Output of a DFT surrogate:

Q: What does ML-DFT-HSE06 give for Ag2WS4 (#111)?
A: The electronic permittivity is 4.72.

Q: What does ML-DFT-HSE06 give for Mn3SiSe5 (#17)?
A: The electronic permittivity is 6.40.